Output of a DFT surrogate for materials that may not exist:

With ML-r2SCAN+rVV10, we obtain for non-crystalline Si0.53Hf0.26Ta0.21O2.1 (remark: a learned potential made the glass) a formation energy of -3.13 eV/atom.

With ML-r2SCAN+rVV10, we obtain for amorphous Sb46Ge26Se28 (remark: a learned potential made the glass) a formation energy of 0.01 eV/atom.